Calculated results with some random noise added

Calculations on Fe in place of one Ga atom next to Li in place of one Ga atom in wurtzite GaN (space group P63mc) with approximate HSE06 yield a CBM-referenced depth of ε(+1/0) of 3.26 eV.
With approximate HSE06, we obtain for a complex of a Ti_Hf substitution and a F atom at an interstitial site in baddeleyite-type HfO2 (remark: the host may rearrange around Ti_Hf–F_i(0); Ti_Hf–F_i can rearrange into a lower defect) a ε(0/-1) referenced to the valence band edge of 0.73 eV.